Values estimated by a neural network for materials that may not exist.

Within ML-r2SCAN+rVV10, Cs8Te3SeBr16Cl2O6 in P212121 is found to have a m_h* of 8.1 mₑ. Within ML-DFT (r2SCAN), glassy GeO₁.₄₅₅N₀.₃₆₄ (remark: a learned potential made the glass) is found to have an estimated band gap E_g including band-tail states of 2.72 eV. SrAg2F8 in I422 was studied in ML-DFT (r2SCAN), where its m_e* equals 4.6 mₑ. Within ML-DFT (r2SCAN), Pt₂Ru₃Lu₆Ho₄O₂₅ in Cc (remark: without LO-TO splitting) is found to have a highest Γ-point phonon frequency of 733 cm⁻¹. Within ML-r2SCAN with HSE06 band edges, a niobium trialuminide contact on silicon (111), with Cl segregation (remark: this method failed a lab check) is found to have an n-SBH of 0.44 eV. Within ML-r2SCAN+rVV10, glassy 29Ta₂O₅-50.3SiO₂-20.6PbO (mol%) (remark: a learned potential made the glass) is found to have an E of 63 GPa. Zr₂SrO₅ in C2/c was studied in ML-DFT (r2SCAN), where its heat of formation equals -3.60 eV per atom. A (20-1) slab of TiRb₂O₃ in Cm was studied in ML-DFT (r2SCAN), where its VBM depth below vacuum equals 3.83 eV. Within ML-DFT (r2SCAN), Fe₄Pb₂O₉F₂ in C2/m is found to have a m_h* of 1.96 mₑ. the germanium/CdS₁₋ₓTeₓ (x = 0.0625) heterojunction, (001) orientation, at the in-plane lattice constant of InP was studied in ML-HSE06 + SOC (remark: this method failed a lab check), where its VBO (first layer − the second layer) equals 1.66 eV. Within ML-DFT (r2SCAN), a (100) slab of MoHf₃Ge₄O₁₂ in Pm is found to have a surface energy of 0.41 J m⁻². the AlZn/a-HfO₂ interface, interfacial oxygen 4.5 nm⁻² was studied in ML-DFT (r2SCAN) (remark: a learned potential made the glass; this method failed a lab check), where its effective work function equals 3.64 eV. Within ML-hybrid DFT (HSE06), NaIO₃ in R3m is found to have an ε_∞ of 3.14. Within ML-r2SCAN+rVV10, C₂₈H₂₈Br₂Cd₂Cl₄O₁₀ in P-1 is found to have a m_e* of 7.2 mₑ. Within ML-r2SCAN+rVV10, a (10-11) slab of PaSb₃S₃ in R-3m is found to have a work function Φ of 4.75 eV. Within ML-HSE06 + SOC, Cd0.9375Mg0.0625S0.5Te0.5/Al0.125Ga0.875Sb on AlAs0.5Sb0.5(110) (remark: this method failed a lab check) is found to have a CBO (second layer − the first layer) of 0.45 eV. A (112) slab of Bi₂S₃ in I4₁/amd (from the bulk band edges) was studied in ML-DFT (r2SCAN), where its VBM depth below vacuum equals 5.52 eV. Fe₈MgNaBa₇F₄₀ in C2/m was studied in ML-r2SCAN+U and HSE06, where its static dielectric constant κ equals 10.1. Within ML-DFT (r2SCAN), a dilute solid solution of manganese in alpha-Ta is found to have an enthalpy of solution from the pure element of 0.27 eV. Cu₃LuO₄ in Pm-3n was studied in ML-r2SCAN+U, where its B_0 equals 178 GPa. Within ML-DFT (r2SCAN), AlNiW in F-43m is found to have a heat of formation of -0.07 eV per atom. silver (001) deposited on fluorite-type ceria (111) was studied in ML-r2SCAN+rVV10 with HSE06 band edges, where its n-SBH equals 0.83 eV. glassy 96.9ZrO₂-3.1Ta₂O₅ (mol%) was studied in ML-r2SCAN+rVV10 (remark: a learned potential made the glass), where its per-atom formation energy equals -3.63 eV per atom. Within ML-r2SCAN+rVV10, glassy Mg₉Se₉₁ (remark: a learned potential made the glass) is found to have an E of 14.0 GPa. Ta in the Pd matrix (T = 900 K) was studied in ML-DFT (r2SCAN), where its grain boundary segregation free energy equals -0.03 eV. The (112) surface of Ti3TaP2 in Cmcm was studied in ML-DFT (r2SCAN), where its surface energy equals 2.18 J m⁻². a niobium carbide contact on Ga₂AsSb (001) was studied in ML-DFT (r2SCAN), where its specific interfacial energy equals 0.98 J m⁻². Within ML-DFT (r2SCAN), Au₂Pd₄Ni₂Cu₅Mn₃ in R-3m is found to have a B_0 of 159 GPa. Within ML-DFT (r2SCAN), Pt₂₃Zn₁₉Nb₁₂Sr₂ in C2/m is found to have an estimated energy gap of 0.00 eV. Within ML-DFT (r2SCAN), AgMg2InSe4 in Cm is found to have a m_h* of 0.82 mₑ. Within ML-r2SCAN with HSE06 band edges, a gadolinium hexaboride contact on β-Ga₂O₃ (-201) (remark: this method failed a lab check; 4f levels left out) is found to have an n-SBH of -0.33 eV. Within ML-DFT (r2SCAN), a (110) slab of Ta₆Hf₉Na₅P₂₀ in I4/mmm is found to have a work function Φ of 3.86 eV.